Machine-learning estimates, not calculations

| formula | method | remark | work of separation [J/m2] |
|---|---|---|---|
| Ag₂BaSnS₄ (001) covered by MgCu₂ (100) | surrogate r2SCAN+rVV10 | this method failed a lab check: work of separation | 1.71 |
| Pr₂O₂Te (103) covered by TaNi₂ (110) | surrogate r2SCAN+rVV10 | this method failed a lab check: work of separation | 1.82 |
| MnPt (101) covered by TiAl₃ (101) | surrogate r2SCAN+rVV10 | - | 3.52 |
| R-3m PdCoO2(0001) on Pm-3n V3Sn(100) | surrogate r2SCAN+rVV10 | - | 5.04 |
| Ir (111) covered by Os (10-10) | surrogate r2SCAN+rVV10 | - | 5.8 |
| CaAl₄O₇ (100) covered by La₂Si₂O₇ (001) | surrogate r2SCAN+rVV10 | - | 1.86 |
| Fm-3m Co2FeAl(110) on I41/a SrMoO4(001) | surrogate r2SCAN+rVV10 | this method failed a lab check: work of separation | 0.96 |
| hexagonal NbN (10-12) covered by TaMoN (001) | surrogate r2SCAN+rVV10 | - | 2.86 |
| CaWO₄ (101) covered by Sn (100) | surrogate r2SCAN+rVV10 | this method failed a lab check: work of separation | 0.42 |
| 6H SiC (0001)A covered by SnS₂ (0001) | surrogate r2SCAN+rVV10 | - | 1.02 |
| BaMg₂Sb₂ (0001) covered by YZn (111) | surrogate r2SCAN+rVV10 | this method failed a lab check: work of separation | 1.89 |
| Pm-3m LaSn3(100) on Fm-3m KI(110) | surrogate r2SCAN+rVV10 | this method failed a lab check: work of separation | 0.37 |
| CdTe (110) covered by HoTl (110) | surrogate r2SCAN+rVV10 | this method failed a lab check: work of separation | 1.16 |
| Cmcm ZrSi(111) on I4/mcm Zr2Si(101) | surrogate r2SCAN+rVV10 | - | 3.6 |
| TaO₂ (100) covered by NiSb (0001) | surrogate r2SCAN+rVV10 | - | 1.59 |
| CuInS₂ (110) covered by BaMoO₃ (110) | surrogate r2SCAN+rVV10 | this method failed a lab check: work of separation | 1.28 |
| ZrOS (110) covered by LaMg (110) | surrogate r2SCAN+rVV10 | this method failed a lab check: work of separation | 1.97 |
| PtSe₂ (0001) covered by Ni₅Ge₃ (110) | surrogate r2SCAN+rVV10 | - | 1.25 |
| Cmcm Zr3AlN(010) on P-3m1 CaZn2P2(0001) | surrogate r2SCAN+rVV10 | this method failed a lab check: work of separation | 2.64 |
| Pm-3m TmIn3(111) on Fm-3m Rh(111) | surrogate r2SCAN+rVV10 | - | 3.53 |
| NaN₃ (01-12) covered by TmTl (110) | surrogate r2SCAN+rVV10 | this method failed a lab check: work of separation | 1.15 |
| Fm-3m Pt(111) on I4/m Ba2CaWO6(110) | surrogate r2SCAN+rVV10 | this method failed a lab check: work of separation | 1.43 |
| ZnAl₂O₄ (100) covered by Y₂BiO₂ (001) | surrogate r2SCAN+rVV10 | this method failed a lab check: work of separation | 2.97 |
| NdBO₃ (100) covered by MgPd (110) | surrogate r2SCAN+rVV10 | this method failed a lab check: work of separation | 1.07 |
| LiO (10-10) covered by ZnSe (110) | surrogate r2SCAN+rVV10 | - | 0.24 |
| Ba (110)–NaF (110) interface | surrogate r2SCAN+rVV10 | this method failed a lab check: a work of adhesion's change between two substrates | 0.54 |
| Pt₃Sn (111)–Al-terminated Ti₂AlN (0001) interface | surrogate r2SCAN+rVV10 | this method has passed no lab check, and failed one on pairs that react | 3.81 |
| P42/mnm CoGa3(111) on P-31c Ti3O(0001) | surrogate r2SCAN+rVV10 | - | 3.79 |
| LiPd (0001) covered by TiSi₂ (010) (Fddd) | surrogate r2SCAN+rVV10 | - | 3.38 |
| LaGa₂ (0001) covered by ScNi₂ (111) | surrogate r2SCAN+rVV10 | - | 3.35 |
| TmNiSb (100) covered by PdAs₂ (100) | surrogate r2SCAN+rVV10 | this method failed a lab check: work of separation | 2.18 |
| Nb₄N₅ (100) covered by WB₂ (0001) | surrogate r2SCAN+rVV10 | - | 3.6 |